Estimated by a model fitted to DFT

h-BN (P63/mmc), vacancy of B next to interstitial F by estimated HSE06 -> binding energy when E_F lies at mid-gap 2.11 eV
3C-SiC, Zn replacing a C atom beside F on the C site by surrogate HSE06 -> binding energy (positive if they attract) (F_C(+3) + Zn_C(-1) → F_C–Zn_C(+2)) 2.26 eV
zinc-blende GaAs, C substituting for As paired with Sr substituting for Ga by ML-estimated HSE06 -> defect-pair binding energy for C_As(-1) + Sr_Ga(+1) → C_As–Sr_Ga(0) 0.76 eV
bixbyite In2O3, complex of nickel substituting for indium and a silicon atom occupying an indium site by ML-HSE06 -> binding energy of the pair in charge state 0 0.55 eV
zinc-blende InP, Ga on P's site next to Zr on In's site by ML-estimated HSE06 -> equilibrium binding energy at the conduction band's bottom 0.85 eV
monoclinic ZrO2, 1NN complex of Sr on the Zr sublattice with interstitial C by ML-predicted HSE06 -> charge-conserving binding energy for Sr_Zr(-2) + C_i(-2) → Sr_Zr–C_i(-4) -0.49 eV
Cu2O (Pn-3m), Li atom occupying a Cu site paired with Sb on the Cu site by ML-HSE06 -> binding energy, neutral complex from neutral partners 0.14 eV
quartz-type GeO2, H_i-K_i pair by ML-HSE06 -> binding energy at E_F = the host's own trapped hole's level -0.5 eV
C (Fd-3m), extra N atom between lattice sites and Lu occupying one C site on neighbouring sites by ML-estimated HSE06 -> binding energy (positive if they attract) (Lu_C(-1) + N_i(-1) → Lu_C–N_i(-2)) 0.38 eV
Hf0.5Zr0.5O2 in hafnia's polar orthorhombic form, with Hf and Zr in alternate (001) planes, substitutional silicon on the zirconium sublattice beside cadmium substituting for hafnium by ML-predicted HSE06 -> pair binding energy at total charge +2 0.68 eV
β-Ga2O3 (C2/m), single Cu atom replacing Ga paired with Si on the Ga sublattice at nearest-neighbour distance by surrogate HSE06 -> binding energy (positive if they attract) (Cu_Ga(0) + Si_Ga(+1) → Cu_Ga–Si_Ga(+1)) 0.26 eV
2H-WSe2, Si-on-Se substitution in the first coordination shell of Si at a site normally held by W by surrogate HSE06 -> binding energy with pair and constituents neutral 0.68 eV
zircon, ZrSiO4, complex of substitutional sulfur on the oxygen sublattice and strontium substituting for silicon by surrogate HSE06 -> energy released by the reaction S_O(+2) + Sr_Si(+1) → S_O–Sr_Si(+3) 4.02 eV
tetragonal SrTiO3, Ag on Ti's site next to Fe on Ti's site by surrogate HSE06 -> binding energy (positive if they attract) (Ag_Ti(-1) + Fe_Ti(+1) → Ag_Ti–Fe_Ti(0)) 0.26 eV
wurtzite ZnO, nearest-neighbor pair of a S_O substitution and aluminum substituting for zinc by surrogate HSE06 -> charge-neutral pair binding energy -0.33 eV
α-quartz SiO2, Y substituting for Si adjacent to an extra F atom between lattice sites by estimated HSE06 -> binding energy at E_F = the conduction band's bottom -0.19 eV